Machine-learning estimates, not calculations

| formula | case | functional | remark | result |
|---|---|---|---|---|
| m-HfO2 | carbon–lithium complex (C_O–Li_Hf) | ML-predicted hybrid DFT (HSE06) | shallow levels aren't counted | (5+/3+) transition level above the valence band 1.29 eV |
| 4H-SiC | silicon–vacancy complex (Si_C–V_C) | estimated hybrid DFT (HSE06) | shallow levels aren't counted | (1+/0) donor level above the valence band 1.52 eV |